{"formula": "U3BaB4O16", "sg": "#31", "case": "for T = 300 K", "xc": "ML-r2SCAN", "phonon thermal conductivity of the isotopically pure crystal [W/m·K]": 1.55}
{"formula": "I4/mmm TiAl3(101) on R-3 CrI3(0001)", "xc": "ML-r²SCAN+rVV10 with HSE06 band edges", "remark": "this method failed a lab check", "Ec − EF at the interface [eV]": 0.53}
{"formula": "amorphous (Ta2O5)0.457(B2O3)0.448(CaO)0.095", "xc": "ML-r2SCAN", "remark": "a learned potential made the glass", "DC dielectric constant": 11.1}
{"formula": "Hg12P2Se10S9", "sg": "#160", "xc": "ML-HSE06 with spin-orbit coupling where it matters, over all directions", "average electron effective mass [m_e]": 0.168}
{"formula": "NbAs2SiC", "sg": "Cmcm", "case": "(100) surface", "xc": "ML-r²SCAN+rVV10", "electron work function [eV]": 4.99}
{"formula": "CuLa3GeS7", "sg": "#173", "case": "germanium-site antimony", "xc": "ML-r²SCAN with HSE06 band edges", "remark": "further charges may be stable", "(0/−1) CTL above the VBM [eV]": 1.76}
{"formula": "TaSi38BC40", "sg": "Pmm2", "xc": "ML-r²SCAN and r²SCAN+rVV10", "static k value": 10.1}
{"formula": "PdHf3B5", "sg": "#29", "case": "(010) surface plane", "xc": "ML-PBEsol", "surface formation energy [J/m^2]": 2.39}
{"formula": "Nd3NbO7", "sg": "Cmcm", "xc": "ML-r²SCAN+rVV10", "formation energy [eV per atom]": -3.60}
{"formula": "SnCdMg3TeSe5", "sg": "#2", "xc": "ML-r²SCAN+rVV10", "average electron effective mass [m_e]": 0.252}
{"formula": "Nb4Ti3N8", "sg": "#194", "case": "(10-12) surface plane", "xc": "ML-r2SCAN", "surface formation energy [J/m^2]": 2.31}
{"formula": "TlZnAs3O9", "sg": "P3m1", "xc": "ML-r2SCAN", "average electron effective mass [m_e]": 0.62}
{"formula": "ZrCr2YBr6", "sg": "#4", "case": "(101) surface plane", "xc": "ML-r2SCAN", "surface formation energy [J/m^2]": 0.07}
{"formula": "Zn3IrCa4", "sg": "#115", "xc": "ML-r2SCAN", "rigidity modulus [GPa]": 21.0}
{"formula": "Ru3Al/a-ZrO2", "xc": "ML-r2SCAN", "remark": "a learned potential made the glass", "W_sep (unrelaxed) [J/m^2]": 2.34}
{"formula": "amorphous Sn44Ga29S27 oxide", "xc": "ML-r²SCAN+rVV10", "remark": "a learned potential made the glass", "energy of formation from the elements [eV per atom]": -1.84}